{"formula": "I4/mcm CuAl2(110) on I-42m NiSi3P4(100)", "xc": "ML-r2SCAN+rVV10 with HSE06 band edges", "remark": "this method failed a lab check", "n-SBH [eV]": 0.56}
{"formula": "Ge/Al0.1875Ga0.8125As on Ge(110)", "xc": "ML-HSE06 with spin–orbit coupling", "remark": "this method failed a lab check", "VBO (Ge − Al₀.₁₈₇₅Ga₀.₈₁₂₅As) [eV]": 0.72}
{"formula": "Nb₂O₅", "sg": "#12", "case": "Nb-site Ni (NiNb)", "xc": "ML-r2SCAN with HSE06 band edges", "remark": "further charges may be stable", "E(+/0) - E_VBM [eV]": 1.00}
{"formula": "a-Sc₀.₉Mg₀.₁O₁.₄₅/ML tungsten diselenide", "xc": "ML-r2SCAN with hybrid band edges", "remark": "a learned potential made the glass; this method failed a lab check", "conduction band offset (barrier for electrons) [eV]": 2.16}
{"formula": "PtIn2O5", "sg": "C2/m", "xc": "ML-r2SCAN, quasi-harmonic to first order", "average linear CTE at 300 K (r2SCAN) [ppm/K]": 4.8}
{"formula": "ZrTaSi", "sg": "#69", "case": "(111) face", "xc": "ML-r2SCAN", "electron work function [eV]": 3.70}
{"formula": "BiTi₇O₁₅F", "sg": "#1", "case": "(1̄11) face", "xc": "ML-r2SCAN", "E_surf [J/m^2]": 0.74}
{"formula": "HoInAg₂", "sg": "#123", "xc": "ML-r2SCAN", "remark": "4f levels left out", "predicted electronic band gap [eV]": 0.00}